Surrogate-model predictions

orthorhombic Sb2Se3(100)/rhombohedral NaLuS2(10-14) interface by ML-estimated r2SCAN+rVV10 → work of interfacial separation 0.34 J/m²
hexagonal YB2(10-10)/hexagonal SrAgP(0001) interface by ML-estimated r2SCAN+rVV10 (remark: this method failed a lab check: work of separation) → work of interfacial separation 2.35 J/m²